These calculated values have been blurred a little, so none is exact.

The (4-/6-) level relative to the valence band maximum for the (P_Si–P_Si) defect complex in HfSiO4 (I4_1/amd) (remark: some electrons of P_Si–P_Si(-4) may be the host's own; P_Si–P_Si(-4) may not be converged; some electrons of P_Si–P_Si(-6) may be the host's own; P_Si–P_Si(-6) may not be converged; the host may rearrange around P_Si–P_Si(-6)), according to approximate r2SCAN, is about 6.38 eV.
Modelling the (Zn_In–F_i) defect complex in bixbyite In2O3 (remark: Zn_In–F_i(0) can rearrange into a lower defect; the host may rearrange around Zn_In–F_i(0); Zn_In–F_i can rearrange into a lower defect) with approximate PBE0, one finds that the (0/-) level relative to the valence band maximum is 1.07 eV.
In approximate r2SCAN, the (-/2-) level relative to the valence band maximum associated with the (Mg_Ga–Mg_Ga) defect complex in GaN is 0.45 eV.
For the (C_O–Li_i) defect complex in monoclinic HfO2 (P2_1/c) (remark: the host may rearrange around C_O–Li_i(+7); C_O–Li_i(+7) may not be converged; C_O–Li_i(+5) may not be converged), the approximate r2SCAN (7+/5+) level relative to the valence band maximum is about 1.04 eV.
When Mg vacancy in MgO (Fm-3m) is treated with approximate r2SCAN, the (2+/+) level relative to the valence band maximum is -0.49 eV.
Within approximate r2SCAN, the (3+/+) level relative to the valence band maximum for the (N_O–Si_Hf) defect complex in ferroelectric orthorhombic HfO2 comes to 1.11 eV.
With approximate PBE0, the (+/0) level relative to the valence band maximum for the (Ca_Al–V_O) defect complex in sapphire (Al2O3) is 3.55 eV.
For reference, the approximate r2SCAN (0/-) level relative to the valence band maximum for F on C's site next to a vacancy of C in 4H-SiC (P63mc) is about 2.0 eV.
Note on the (V_O–V_Zr) defect complex in zircon (ZrSiO4) (remark: v_O–v_Zr(-4) may not be converged): (2-/4-) level relative to the valence band maximum with approximate r2SCAN is about 3.64 eV.
Using approximate HSE06, we find that the (2+/+) level relative to the valence band maximum for the (Si_Hf–V_O) defect complex in polar orthorhombic HfO2 (Pca2_1) is about 3.93 eV.
In approximate r2SCAN, the (+/0) level relative to the valence band maximum associated with the (Mn_Ga–Si_Ga) defect complex in GaN is 1.04 eV.
The entry for the (C_O–Ga_Si) defect complex in quartz (SiO2) (P3_221) (remark: C_O–Ga_Si can rearrange into a lower defect) records the approximate PBE0 (0/-) level relative to the valence band maximum as about 4.3 eV.
The value we adopt for the approximate HSE06 (+/0) level relative to the valence band maximum of C on S's site next to Cl on S's site in 2H-MoS2 (P63/mmc) is about 0.50 eV.
